1. Ag3Mn(IO3)6 [P-1]: ML-DFT (PBEsol) incompressibility 34 GPa
2. In0.375Al0.5Ga0.125Sb–In0.9375Al0.0625As0.5625Sb0.4375 heterointerface on GaSb(110): ML-HSE06 + spin-orbit coupling (remark: this method failed a lab check) Ec(In0.9375Al0.0625As0.5625Sb0.4375) - Ec(In0.375Al0.5Ga0.125Sb) -0.9 eV
3. Bi2O9Se2 [P-1, #2], (001) face, from the bulk band edges: ML-HSE06 hybrid DFT IP 8.7 eV
4. magnesium copper antimonide (MgCu4Sb2) [P4/mmm, #123]: ML-r2SCAN meta-GGA unscreened plasma frequency 3.9 eV
5. Tm(NO3)3 (thulium(III) nitrate) [P2_1/c, #14], (100) face, from the bulk band edges: ML-r2SCAN+rVV10 (remark: 4f levels left out) IP 8.8 eV
6. Hf3N2O3 [Cmcm, #63], (110) face: ML-r2SCAN meta-GGA IP 5.6 eV
7. monolayer TiS3 on Ni(100): ML-r2SCAN+rVV10 unrelaxed W_sep 3.4 J m-2
8. RhInSn3 intermetallic [C2/m, #12]: ML-PBEsol + spin-orbit coupling resistivity ρ at 300 K 46 μΩ cm
9. strontium palladium antimonide (Sr2Pd3Sb4) [I4/mmm, #139]: ML-r2SCAN meta-GGA incompressibility 67 GPa
10. La2MgGa intermetallic [P4/mmm, #123]: ML-r2SCAN meta-GGA G-modulus 24 GPa
11. amorphous Ge37Si26Al19B18 oxide: ML-r2SCAN+rVV10 (remark: a learned potential made the glass) density (d) 2.9 g cm⁻³
12. Ti2SnPd9Ru2 [Fmmm], Ru and Pd on each other's sites, charge: 0: ML-r2SCAN meta-GGA formation energy of a pair of neighbouring anti-site defects 0.0 eV